Estimated by a model fitted to DFT

HfSiO4 [I41/amd], As_Hf-Fe_Si pair; ML-estimated HSE06; stabilization energy of the pair in As_Hf(+1) + Fe_Si(+2) → As_Hf–Fe_Si(+3) -0.36 eV
Hf0.5Zr0.5O2 in hafnia's polar orthorhombic form, with Hf and Zr in alternate (001) planes, nearest-neighbour configuration of Be at a site normally held by Hf and one Y atom in place of a host Zr atom; ML-predicted HSE06; pair binding energy at total charge +1 1.4 eV
CuAu-type InGaAs2, Sc_Ga-Ni_i pair, an ordered alloy; surrogate HSE06; binding energy (positive if they attract) (Sc_Ga(0) + Ni_i(0) → Sc_Ga–Ni_i(0)) 0.18 eV
3C-SiC [F-43m], As on C's site next to interstitial C; estimated HSE06; binding energy (Fermi level at the conduction band's bottom) 1.01 eV
zinc-blende ZnSe [F-43m], Sn on Zn's site next to a vacancy of Zn; ML-predicted HSE06; binding energy (positive if they attract) (Sn_Zn(+2) + v_Zn(0) → Sn_Zn–v_Zn(+2)) 0.54 eV
w-AlN, Mo atom occupying an Al site paired with an O_i interstitial; surrogate HSE06; binding energy (positive if they attract) (Mo_Al(0) + O_i(-2) → Mo_Al–O_i(-2)) 0.9 eV
beta-Si3N4 [P63/m], As on Si's site next to interstitial vanadium (V, which isn't a vacancy); ML-estimated hybrid DFT (HSE06); pairing energy for As_{Si}⁻ + vanadium_{i}⁻ → (As_{Si}-vanadium_{i})²⁻ (energy released on pairing) 2.15 eV
zinc-blende GaAs, Sc_Ga substitutional defect as a nearest neighbour of one S atom in place of a host As atom; ML-predicted HSE06; charge-neutral pair binding energy 0.28 eV
rutile SnO2 [P42/mnm], complex of a N_O substitution and interstitial Cl; ML-HSE06; energy gain upon N_O(+4) + Cl_i(+1) → N_O–Cl_i(+5) -0.81 eV
rutile GeO2 [P42/mnm], first-neighbour pair formed by a single N interstitial and the Ca-on-Ge substitution; estimated HSE06; binding energy of the complex formed via Ca_Ge(+1) + N_i(+2) → Ca_Ge–N_i(+3) 1.61 eV
monoclinic HfO2, Cu on Hf's site next to interstitial F; ML-estimated HSE06; binding energy (positive if they attract) (Cu_Hf(-1) + F_i(-1) → Cu_Hf–F_i(-2)) 0.98 eV
zinc-blende GaP, Mg-on-Ga substitution directly beside Be at an interstitial site; estimated HSE06; binding energy for Mg_Ga(-1) + Be_i(0) → Mg_Ga–Be_i(-1) 0.2 eV
InGaZnO4 [P2/m], nearest-neighbour pair of substitutional O on the In site and Y substituting for In, an ordered alloy; ML-HSE06; stabilization energy of the pair in O_In(+2) + Y_In(0) → O_In–Y_In(+2) 0.49 eV
β-Ga2O3, complex of a B_Ga substitution and Zr on the Ga site; ML-estimated HSE06; binding energy for B_Ga(+1) + Zr_Ga(+1) → B_Ga–Zr_Ga(+2) -0.1 eV
wurtzite GaN, C substituting for Ga next to a Ga interstitial; surrogate HSE06; Fermi-level-dependent binding energy at mid-gap 2.47 eV
alpha-quartz SiO2 [P3221], Fe on Si's site next to interstitial O; estimated HSE06; binding energy when E_F lies at mid-gap 0.69 eV
silicon, interstitial Be next to one C atom in an interstitial position; ML-predicted HSE06; charge-conserving binding energy for Be_i(0) + C_i(0) → Be_i–C_i(0) 2.11 eV
cubic diamond (C), Be on C's site next to interstitial N; ML-HSE06; binding energy in the neutral charge state 4.82 eV
diamond-cubic Ge [Fd-3m], complex of a B atom occupying a Ge site and Lu replacing a Ge atom; ML-predicted HSE06; binding energy at E_F = mid-gap 0.06 eV
h-BN [P63/mmc], silicon at a boron site next to an Y_B substitution; ML-estimated HSE06; binding energy associated with Si_B(+1) + Y_B(+1) → Si_B–Y_B(+2) -0.16 eV
bixbyite In2O3, Ti substituting for In with Se at a site normally held by O as its nearest neighbour; surrogate HSE06; binding energy, neutral complex from neutral partners 0.14 eV
orthorhombic Si2N2O, N atom occupying an O site paired with a Cl atom at an interstitial site; estimated HSE06; binding energy (positive if they attract) (Fermi level at the conduction band's bottom) -0.52 eV
wurtzite ZnO [P63mc], first-neighbour pair formed by one Al atom in place of a host Zn atom and an extra Zn atom between lattice sites; estimated HSE06; binding energy of the complex formed via Al_Zn(+1) + Zn_i(+2) + 2 e⁻ → Al_Zn–Zn_i(+1) -0.68 eV
θ-Al2O3 [C2/m], complex of La replacing an Al atom and interstitial Fe; surrogate HSE06; binding energy for La_Al(0) + Fe_i(+1) → La_Al–Fe_i(+1) 0.2 eV
zircon (ZrSiO4), nearest-neighbour pair of one In atom in place of a host Zr atom and Sr substituting for Zr; ML-predicted HSE06; E_B (neutral) 0.48 eV
ceria (CeO2), As on Ce's site next to interstitial Mn; estimated HSE06; binding energy for As_Ce(+1) + Mn_i(+1) → As_Ce–Mn_i(+2) 1.28 eV
2H-WS2 [P63/mmc], Li on the W site next to Re on the W site; ML-predicted HSE06; E_B (neutral) 1.72 eV
zinc-blende SiGe [F-43m], single Sb atom replacing Si paired with a single H interstitial at nearest-neighbour distance, an ordered alloy; estimated HSE06; binding energy with the Fermi level at the conduction band's bottom 0.55 eV
rutile (TiO2), Sc_Ti substitution next to interstitial Li; ML-estimated HSE06; complex binding energy for total charge +2 0.07 eV
MgO [Fm-3m], F occupying one O site paired with I on the O sublattice at nearest-neighbour distance; estimated HSE06; binding energy for F_O(+1) + I_O(+2) → F_O–I_O(+3) -0.44 eV
α-CaF2, W on the Ca sublattice with substitutional Si on the Ca site as its nearest neighbour; ML-predicted HSE06; binding energy (positive if they attract) (Si_Ca(-2) + W_Ca(-1) → Si_Ca–W_Ca(-3)) 1.37 eV
zinc-blende AlAs [F-43m], single Ta atom replacing Al in the first coordination shell of the F_i defect; ML-predicted HSE06; energy released by the reaction Ta_Al(+1) + F_i(-1) → Ta_Al–F_i(0) 0.73 eV